Machine-learning estimates for real and hypothetical materials (not calculations)

compound & symmetry & method & remark & estimated band gap [eV] \\
\hline
NdP3O9·3H2O & P-6 & ML-hybrid DFT (HSE06) & 4f levels left out & 7.3 \\
monoclinic Zr₆TiIn₂Te₉ & P2/c & ML-hybrid DFT (HSE06) & - & 0.0 \\
monoclinic Ca₃Sn₄VP₁₆O₄₈ & P2 & ML-hybrid DFT (HSE06) & - & 3.4 \\
monoclinic In₂Bi₆Te₉Se₃ & C2/c & ML-hybrid DFT (HSE06) & - & 0.7 \\
monoclinic CsGa₃Te₄ & P2/m & ML-hybrid DFT (HSE06) & - & 1.5 \\
trigonal CaY₄ReIr₂AlH₂₄ & P3m1 & ML-hybrid DFT (HSE06) & - & 2.9 \\
monoclinic C₁₂H₁₀Te₄O₂ & P2₁/c & ML-hybrid DFT (HSE06) & - & 1.7 \\
Sr2YMgZr12O4 & I4/m & ML-hybrid DFT (HSE06) & - & 0.0 \\